Compound  Symmetry  Case  Method  Remark  Result
In0.4375Ga0.5625P/In0.4375Al0.1875Ga0.375As on GaAs(001)  -  -  ML-HSE06 with spin–orbit coupling  this method failed a lab check  valence band offset E<sub>v</sub>(In<sub>0.4375</sub>Ga<sub>0.5625</sub>P) − E<sub>v</sub>(In<sub>0.4375</sub>Al<sub>0.1875</sub>Ga<sub>0.375</sub>As) -0.5 eV
melt-quenched amorphous La<sub>2</sub>O<sub>3</sub>-doped SiO<sub>2</sub> (23.5 mol% La<sub>2</sub>O<sub>3</sub>)  -  -  ML-r2SCAN  a learned potential made the glass  formation energy per atom (ΔE<sub>f</sub>) -3.2 eV/atom
Ba<sub>3</sub>SrBi<sub>2</sub>S  Immm, no. 71  S-site N, in the growth that favours it most  ML-r2SCAN+rVV10 with HSE06 band edges  further charges may be stable  defect formation energy E^f for a mid-gap Fermi level 1.0 eV
R-3c Fe2O3(01-12) on P-43m Cu3TaS4(110)  -  -  ML-r2SCAN+rVV10 with HSE06 band edges  -  valence band offset E<sub>v</sub>(Fe<sub>2</sub>O<sub>3</sub>) − E<sub>v</sub>(Cu<sub>3</sub>TaS<sub>4</sub>) -1.3 eV
a-La<sub>0.8</sub>Si<sub>0.2</sub>O<sub>1.6</sub>/Ge insulator-semiconductor interface  -  -  ML-r2SCAN with hybrid band edges  a learned potential made the glass; this method failed a lab check  conduction-edge offset (barrier for electrons) 3.1 eV
rhombohedral KLuS<sub>2</sub>(0001)/hexagonal HfB<sub>2</sub>(0001) stack  -  -  ML-r2SCAN+rVV10  this method failed a lab check  ideal work of separation (W<sub>sep</sub>) 0.5 J/m2
Hg<sub>4</sub>CdSe<sub>5</sub>  I-4m2, no. 119  (100)-oriented surface  ML-r2SCAN+rVV10  -  γ<sub>surf</sub> 0.3 J/m2
C<sub>10</sub>H<sub>14</sub>Cu<sub>2</sub>N<sub>4</sub>O<sub>8</sub>  P-1, no. 2  -  ML-r2SCAN+rVV10  -  heat of formation -0.5 eV/atom